Machine-learning estimates, not calculations

| Formula | Method | Remark | Result |
|---|---|---|---|
| tetragonal Ba2PbO4(110)/rhombohedral MoS2(0001) junction | surrogate r²SCAN+rVV10 | - | work per unit area to separate the interface into two free surfaces 0.4 J m-2 |
| Fm-3m Ir(100) on Pnnm CrB4(101) | surrogate r²SCAN+rVV10 | - | work per unit area to separate the interface into two free surfaces 5.1 J m-2 |
| hexagonal V2GaC(0001)/cubic YRh2(111) junction | surrogate r²SCAN+rVV10 | - | work per unit area to separate the interface into two free surfaces 3.5 J m-2 |
| HfSi(111)–Ce(001) interface | surrogate r²SCAN+rVV10 | this method has passed no lab check, and failed one on pairs that react | reversible work per unit area to separate the interface into two free surfaces 2.7 J m-2 |
| tetragonal TaAs(001)/rhombohedral Al2O3(0001) junction | surrogate r²SCAN+rVV10 | this method failed a lab check: work of separation | work per unit area to separate the interface into two free surfaces 1.5 J m-2 |
| Fd-3m ZnCr2O4(100) on Fd-3m Ge(110) | surrogate r²SCAN+rVV10 | - | work per unit area to separate the interface into two free surfaces 1.9 J m-2 |
| P4/mmm FePt(001) on P21/m Ta2Se3(10-1) | surrogate r²SCAN+rVV10 | - | work per unit area to separate the interface into two free surfaces 2 J m-2 |
| cubic ScNiBi(110)/cubic PbSe(110) junction | surrogate r²SCAN+rVV10 | - | work per unit area to separate the interface into two free surfaces 1.8 J m-2 |
| I4/m Ti5Se4(100) on P6/mmm YB2(11-20) | surrogate r²SCAN+rVV10 | - | work per unit area to separate the interface into two free surfaces 1.2 J m-2 |
| tetragonal Sn(101)/tetragonal ZrSiO4(100) junction | surrogate r²SCAN+rVV10 | this method failed a lab check: work of separation | work per unit area to separate the interface into two free surfaces 0.6 J m-2 |
| Pm-3n Nb3Pt(110) on P42/mnm MoO2(001) | surrogate r²SCAN+rVV10 | - | work per unit area to separate the interface into two free surfaces 3.6 J m-2 |
| LaScO3(100)–Ag(111) interface | surrogate r²SCAN+rVV10 | this method failed a lab check: a work of adhesion's change between two substrates | reversible work per unit area to separate the interface into two free surfaces 0.8 J m-2 |
| orthorhombic Ag2GeS3(110)/tetragonal LuVO4(100) junction | surrogate r²SCAN+rVV10 | - | work per unit area to separate the interface into two free surfaces 0.6 J m-2 |
| monoclinic Ni3Sn4(001)/cubic Rb2Te(111) junction | surrogate r²SCAN+rVV10 | this method failed a lab check: work of separation | work per unit area to separate the interface into two free surfaces 0.3 J m-2 |
| tetragonal NbP(001)/cubic BeTe(100) junction | surrogate r²SCAN+rVV10 | this method failed a lab check: work of separation | work per unit area to separate the interface into two free surfaces 2.1 J m-2 |
| F-43m BN(110) on I-4 ZnAl2Te4(100) | surrogate r²SCAN+rVV10 | - | work per unit area to separate the interface into two free surfaces 0.2 J m-2 |
| orthorhombic AlGaN2(100) [wurtzite (11-20)]/monoclinic Nb2O5(100) junction | surrogate r²SCAN+rVV10 | - | work per unit area to separate the interface into two free surfaces 2.6 J m-2 |
| orthorhombic ZrGe(001)/orthorhombic Cs2Se3(110) junction | surrogate r²SCAN+rVV10 | this method failed a lab check: work of separation | work per unit area to separate the interface into two free surfaces 1.2 J m-2 |
| cubic YP(100)/cubic KNiF3(100) junction | surrogate r²SCAN+rVV10 | this method failed a lab check: work of separation | work per unit area to separate the interface into two free surfaces 1 J m-2 |
| tetragonal CoPt(001)/hexagonal Ti2AlN(10-10) junction | surrogate r²SCAN+rVV10 | - | work per unit area to separate the interface into two free surfaces 3.1 J m-2 |
| Immm CsO(011) on Pnna GeAsSe(001) | surrogate r²SCAN+rVV10 | - | work per unit area to separate the interface into two free surfaces 0.3 J m-2 |
| cubic Fe4N(110)/orthorhombic CdP2(100) junction | surrogate r²SCAN+rVV10 | this method failed a lab check: work of separation | work per unit area to separate the interface into two free surfaces 1.8 J m-2 |
| In(101) on InTaO4(010) (wolframite structure) | surrogate r²SCAN+rVV10 | this method failed a lab check: a work of adhesion's change between two substrates | reversible work per unit area to separate the interface into two free surfaces 0.9 J m-2 |
| hexagonal WC(10-10)/tetragonal Ca4As2O(101) junction | surrogate r²SCAN+rVV10 | this method failed a lab check: work of separation | work per unit area to separate the interface into two free surfaces 1.6 J m-2 |
| I41/amd WB(001) on I-42m Cu2HgSiTe4(001) | surrogate r²SCAN+rVV10 | this method failed a lab check: work of separation | work per unit area to separate the interface into two free surfaces 1.3 J m-2 |
| hexagonal Ho(0001)/hexagonal Y5Ge3(10-10) junction | surrogate r²SCAN+rVV10 | - | work per unit area to separate the interface into two free surfaces 2.5 J m-2 |
| tetragonal Sr2Nb5O9(001)/hexagonal WC(10-10) junction | surrogate r²SCAN+rVV10 | - | work per unit area to separate the interface into two free surfaces 3.1 J m-2 |
| Pnma Ru4Si3(001) on Pnnm RuP2(010) | surrogate r²SCAN+rVV10 | this method failed a lab check: work of separation | work per unit area to separate the interface into two free surfaces 3.5 J m-2 |
| cubic YPt3(111)/hexagonal PdTe(0001) junction | surrogate r²SCAN+rVV10 | - | work per unit area to separate the interface into two free surfaces 2.4 J m-2 |
| tetragonal ZrO2(100)/cubic SrO(100) junction | surrogate r²SCAN+rVV10 | - | work per unit area to separate the interface into two free surfaces 1.8 J m-2 |
| orthorhombic Ta3N5(110)/tetragonal Cu2ZnSnS4(100) junction | surrogate r²SCAN+rVV10 | - | work per unit area to separate the interface into two free surfaces 0.9 J m-2 |
| I41/amd Mo2N(001) on R3m NiS(10-11) | surrogate r²SCAN+rVV10 | - | work per unit area to separate the interface into two free surfaces 2.4 J m-2 |